Properties predicted by machine learning for known or invented materials (not simulated directly).

ML-r2SCAN+rVV10 predicts that amorphous Te<sub>0.93</sub>Ge<sub>0.07</sub> (remark: a learned potential made the glass) has a Young modulus of 19.0 GPa.

ML-DFT (PBEsol) gives trigonal SnV<sub>8</sub>Nb<sub>3</sub> (P3m1, trigonal) a room-temperature resistivity of 124 μΩ-cm.